ML estimates for possibly hypothetical materials (not calculations).

With an ML model of a learned potential, we obtain for amorphous S-Sb-Si (24 at.% Sb and 5 at.% Si, balance S) a mass density (ρ) of 3.26 g/cm^3.
Calculations on amorphous S61La32Al7 oxynitride with 21% N with an ML model of a learned potential yield a mass density (ρ) of 4.22 g/cm^3.
Calculations on amorphous Si-Mg-Ti-La-O (cation ratio Si:Mg:Ti:La = 76:8:8:8) with an ML model of a learned potential yield a mass density (ρ) of 2.61 g/cm^3.
Calculations on amorphous Te-Ge-Ga (26 at.% Ge and 5 at.% Ga, balance Te) with an ML model of a learned potential yield a mass density (ρ) of 5.31 g/cm^3.
Calculations on amorphous Te-S-Si-As (22 at.% S, 14 at.% Si and 10 at.% As, balance Te) with an ML model of a learned potential yield a mass density (ρ) of 4.31 g/cm^3.
With an ML model of a learned potential, we obtain for amorphous Si90Mg10 oxide a mass density (ρ) of 2.23 g/cm^3.
Calculations on amorphous Si70Al30 oxynitride with 6% N with an ML model of a learned potential yield a mass density (ρ) of 2.39 g/cm^3.
Calculations on amorphous Ta62Si38 oxide with an ML model of a learned potential yield a mass density (ρ) of 5.00 g/cm^3.
With an ML model of a learned potential, we obtain for amorphous Si84La16 oxide a mass density (ρ) of 2.84 g/cm^3.
With an ML model of a learned potential, we obtain for amorphous Te-As-Ge-Si-Se (24 at.% As, 15 at.% Ge, 14 at.% Si and 3 at.% Se, balance Te) a mass density (ρ) of 4.74 g/cm^3.
With an ML model of a learned potential, we obtain for amorphous Si-Al-Ti-Ta-O (cation ratio Si:Al:Ti:Ta = 50:20:18:12) a mass density (ρ) of 3.09 g/cm^3.
Calculations on amorphous Sb66Al34 oxide with an ML model of a learned potential yield a mass density (ρ) of 4.13 g/cm^3.